Estimated by a model fitted to DFT

## Ca4Sb2O(001) [I4/mmm] covered by silica(001) [I-42d]
estimated r²SCAN+rVV10 results
work of separation: 2.14 J/m²

## P63/mmc Mg(0001) on R-3c Al2O3(0001)
estimated r²SCAN+rVV10 results
remark: this method failed a lab check: work of separation
work of separation: 1.22 J/m²